These calculated values have been blurred a little, so none is exact

monoclinic HfO2 in P21/c, Sc on Hf's site next to Y on Hf's site by approximate HSE06 → transition level ε(2-/0) measured from the VBM 1.8 eV